| formula | space group | functional | formation energy per atom [eV atom⁻¹] |
|---|---|---|---|
| Cu3Mn6Sr12TeS2 | Pmm2, no. 25 | ML-r²SCAN | -0.48 |